Estimates for ideal, clean interfaces

According to ML-estimated r²SCAN+rVV10, a L10 MnPt(101)/tetragonal Nb₅Te₄(110) junction has an interfacial work of separation of 1.59 J m-2.
At the ML-estimated r²SCAN+rVV10 level, F-43m BeS(110) on R-3m B(11-20) shows an interfacial work of separation of 1.57 J m-2.